Values estimated by a neural network for known or invented materials (not first-principles results)

ML-r²SCAN run on InAsO4 [I41/amd] finished: hole mass = 3.2 m_e
ML-r2SCAN+rVV10 with HSE06 band edges run on vanadium(110)/wurtzite-type zinc oxide (112̄0) finished: electron barrier = -0.3 eV
ML-r²SCAN run on TaC on ZnS(001) finished: interface energy = 0.6 J/m²
ML-r²SCAN run on monoclinic Ba₃Ca₃Ti₅SiO₁₈ [#8] finished: shear modulus = 67 GPa
ML-HSE06 with spin–orbit coupling run on In0.6875Al0.1875Ga0.125As/In0.8125Al0.1875As on In0.75Al0.25As(001) (remark: this method failed a lab check) finished: electron barrier from the first layer into the second = 0.0 eV
ML-HSE run on AlTaO4 [C2/m], F on O's site (remark: further charges may be stable) finished: transition level above valence band (+1/0) = 4.8 eV
ML-r2SCAN with HSE06 band edges run on 4H-SiC(0001̄) with a Sc₃RuC₄ overlayer (remark: this method failed a lab check) finished: electron barrier = 1.1 eV
ML-r²SCAN run on AgMg2AlS4 [Pmn21] finished: static dielectric constant = 7
an ML model of a learned potential run on Si₀.₆₇Y₀.₁₉La₀.₁₄Ox glass finished: density = 3.4 g/cm³
ML-r2SCAN+U+rVV10 run on Co5O9 [P-1], (10-2) surface finished: surface energy = 1.3 J/m2
ML-r2SCAN+rVV10 run on monoclinic C₄H₈N₂O₃ [#14], neutral Vac_H, H-rich finished: formation energy = 2.1 eV
ML-HSE run on rhombohedral Li₂MnNb₂S₅ [#160] finished: formation energy = -1.3 eV/atom
ML-r2SCAN+rVV10 run on vanadium ditelluride/monolayer platinum diselenide junction finished: unrelaxed work of separation = 0.3 J/m²
ML-r2SCAN+rVV10 run on orthorhombic SrLaCuSe₃ [#63], (130) surface finished: surface energy = 0.6 J/m2
ML-r2SCAN+U+rVV10 run on Fr2KMn2Br7 [P2/m] finished: estimated band gap = 3.9 eV
ML-r2SCAN+D4 run on triclinic C₁₄H₆Sb₆Se [#2] finished: shear modulus = 13 GPa